However they are worded, all statements below give machine-learned estimates of the named method's results, not calculations or measurements. Some random noise has been added.

With the estimated r²SCAN functional, the segregation energy per dopant atom for Ga on the Si sublattice at the interface of VN (rock salt) on Si(110) (remark: an idealized interface) works out to about -0.3 eV.
Result for the LaCu2/Ge(110) heterointerface hosting a substitutional Bi atom (remark: an idealized interface), estimated r²SCAN level, dopant segregation energy (positive if the dopant prefers the semiconductor interior to every interface site): -1.1 eV.
In estimated r²SCAN, the dopant segregation energy associated with substitutional Sn in the interfacial region of V3Ge (relaxed from COD 1538974)/Si(110) (remark: an idealized interface) is 0.2 eV.
Estimated r²SCAN interface segregation energy for a single Ge atom replacing Si at the boundary between Si(001) and a film of Hf2Ni (remark: an idealized interface): 0.0 eV.
For the Zn-on-Si substitution at the interface of Si(110) with an overlayer of TaV2 (remark: an idealized interface), the interfacial segregation energy (energy at the preferred interface site, taking the semiconductor interior as zero) at the estimated r²SCAN level of theory is -1.8 eV.
With exchange and correlation described by estimated r²SCAN, the solute segregation energy (energy with the dopant at its preferred interface site less that with it in the semiconductor) for one W atom in an interstitial position placed at the AuCu (relaxed from COD 9004223)-on-Si(001) interface (remark: an idealized interface) is about -1.19 eV.
Checked the estimated r²SCAN solute segregation energy (energy with the dopant at its preferred interface site less that with it in the semiconductor) for the Nb5Si3/Ge(001) heterointerface hosting substitutional C on the Ge site (remark: an idealized interface) and got -2.0 eV.
Based on estimated r²SCAN, the energy of segregation (dopant at the optimal interface site minus dopant in the semiconductor) for Ga at a site normally held by Si at the buried interface of AuAl2 (fluorite type)-covered Si(001) (remark: an idealized interface) is estimated at -0.9 eV.
For Be at a site normally held by Si at the junction of Au3Zn and Si(111) (remark: an idealized interface), estimated r²SCAN gives the best-site segregation energy (interface minus semiconductor interior) as -0.57 eV.
With estimated r²SCAN, the segregation energy (minimum dopant energy over interface sites minus its energy within the semiconductor) for the Sc_i defect where a-Si0.7Ge0.3O2 meets Si(001) (remark: an idealized interface; a learned potential made the glass) is -4.3 eV.
Modelling an interface between ScP (relaxed from COD 2310238) and Si(001) containing one Be atom in place of a host Si atom (remark: an idealized interface) with estimated r²SCAN, one finds that the bulk-to-interface transfer energy (dopant energy at the best interface site minus that in the semiconductor) is -2.2 eV.
If you need the dopant segregation energy (positive if the dopant prefers the semiconductor interior to every interface site) for one Be atom in place of a host Si atom at the interface of Ti3Ga on Si(111) (remark: an idealized interface), estimated r²SCAN gives -1.6 eV.
Here the segregation energy (energy change on moving the dopant from inside the semiconductor to its most stable interface site) for Te substituting for Ge at the interface between Y3Si5 (AlB2 type with ordered vacancies) and Ge(001) (remark: an idealized interface) is given by estimated r²SCAN as -4.33 eV.
